{"compound": "SrGa2SnO6", "space_group": "R-3, rhombohedral", "method": "ML-HSE", "electronic permittivity": 3.24}
{"compound": "Cd2HgPSCl", "space_group": "Cc", "method": "ML-r²SCAN", "electronic permittivity by r2SCAN": 5.81}
{"compound": "Sr2NF", "space_group": "I4_1/amd, tetragonal", "method": "ML-HSE", "electronic permittivity": 4.06}
{"compound": "Li2TbFe2Cu2IO7", "space_group": "Pm", "method": "ML-r²SCAN", "electronic permittivity": 5.72}
{"compound": "Sr2GaAlS5", "space_group": "Cmc2_1, orthorhombic", "method": "ML-r²SCAN", "electronic permittivity by r2SCAN": 5.11}
{"compound": "Sc2SiO5", "space_group": "P-1", "method": "ML-HSE", "electronic permittivity": 3.47}
{"compound": "Rb3Nb(O2)4", "space_group": "I-42m, tetragonal", "method": "ML-r²SCAN", "electronic permittivity": 2.69}
{"compound": "LiLa2US6", "space_group": "P2_1/c, monoclinic", "method": "ML-HSE", "electronic permittivity": 6.16}
{"compound": "ordered KNaPS3", "space_group": "C2/m, monoclinic", "method": "ML-r2SCAN and r2SCAN+rVV10", "electronic permittivity": 3.68}
{"compound": "Sc2MoO6", "space_group": "P321, trigonal", "method": "ML-r²SCAN", "electronic permittivity by r2SCAN": 5.38}
{"compound": "Cs3SbO3", "space_group": "P21/c", "method": "ML-r²SCAN", "electronic permittivity by r2SCAN": 3.30}
{"compound": "MnInSO6", "space_group": "P4_2nm, tetragonal", "method": "ML-HSE", "electronic permittivity": 4.33}
{"compound": "AgCdZnAlTe4", "space_group": "P4nc", "method": "ML-B3LYP", "electronic permittivity": 7.17}
{"compound": "K2LiTaO4", "space_group": "I-4", "method": "ML-r²SCAN", "electronic permittivity": 2.64}
{"compound": "Ag2HgSe2", "space_group": "C2/m, monoclinic", "method": "ML-r²SCAN", "electronic permittivity by r2SCAN": 8.3}
{"compound": "SrPbMg6Ti8O24", "space_group": "R-3", "method": "ML-r²SCAN", "electronic permittivity by r2SCAN": 4.95}